Calculated results with some random noise added

* ZB gallium monoarsenide, Ga_{As}–C_{As}: approximate HSE complex binding energy (C_{As}¹⁻ + Ga_{As}⁰ ⇌ (C_{As}-Ga_{As})¹⁻, positive = bound) 0.76 eV
* antiferrodistortive strontium titanium trioxide, V_{Sr}–Nb_{Ti}: approximate HSE (remark: sensitive to the host's soft mode; the perfect host can distort, which the reference lacks; the host may rearrange around v_Sr(0)) complex binding energy (neutral defects, positive = bound) 2.19 eV
* ordered Hf0.5Zr0.5O2 (space group #7), Ga_{Hf}–Al_{Zr}, an ordered alloy: approximate HSE (remark: the host may rearrange around Al_Zr–Ga_Hf(0)) complex binding energy (Al_{Zr}⁰ + Ga_{Hf}⁰ ⇌ (Al_{Zr}-Ga_{Hf})⁰, positive = bound) 0.7 eV
* m-hafnium(IV) oxide, F_{i}–S_{O}: approximate HSE (remark: S_O–F_i(+5) can rearrange into a lower defect; the host may rearrange around S_O–F_i(+5); S_O–F_i(+5) may not be converged; S_O–F_i can rearrange into a lower defect; the host may rearrange around S_O(+6); S_O(+6) may not be converged; F_i can rearrange into a lower defect) complex binding energy (S_{O}⁶⁺ + F_{i}¹⁻ ⇌ (S_{O}-F_{i})⁵⁺, positive = bound) 2.98 eV
* alpha-aluminum(III) oxide (space group #167), V_{Al}–Ge_{Al}: approximate HSE (remark: Ge_Al–v_Al(-4) may not be converged; Ge_Al–v_Al can rearrange into a lower defect; v_Al can rearrange into a lower defect) complex binding energy (Ge_{Al}¹⁻ + V_{Al}³⁻ ⇌ (Ge_{Al}-V_{Al})⁴⁻, positive = bound) -0.89 eV
* wurtzite GaN (space group P63mc), Mg on Ga's site next to a vacancy of Ga: approximate HSE (remark: Mg_Ga–v_Ga can rearrange into a lower defect) complex binding energy (Fermi level in the middle of the gap, positive = bound) -0.59 eV
* hafnium(IV) silicate (space group #141), H_{i}–V_{Hf}: approximate HSE complex binding energy (neutral defects, positive = bound) 6.37 eV
* α-quartz GeO2 (space group P3121), P on Ge's site next to a vacancy of O: approximate HSE (remark: P_Ge–v_O(0) is lower with its parts further apart) donor level (1+/0) below E_c 0.89 eV
* bixbyite diindium trioxide (space group #206), F_{i}–N_{O}: approximate HSE (remark: N_O–F_i(+1) can rearrange into a lower defect; the host may rearrange around N_O–F_i(+1); N_O–F_i(0) can rearrange into a lower defect; the host may rearrange around N_O–F_i(0); N_O–F_i can rearrange into a lower defect) donor level (1+/0) above E_v 1.9 eV
* 4H-carborundum, Ti_{Si}–C_{Si}: approximate HSE acceptor level (0/1−) below E_c 0.13 eV
* diamond cubic Si (space group Fd-3m), Au on Si's site next to interstitial Mn: approximate HSE (remark: Au_Si–Mn_i(+2) may not be converged; at or just beyond a band edge in HSE06) double donor level (2+/1+) above E_v 0.17 eV
* monoclinic zirconium(IV) oxide, Y_{Zr}–Ge_{Zr}: approximate HSE transition level (1−/3−) above E_v 3.67 eV
* wurtzite AlN (space group P63mc), Ga on Al's site next to a vacancy of N: approximate HSE acceptor level (0/1−) below E_c 1.31 eV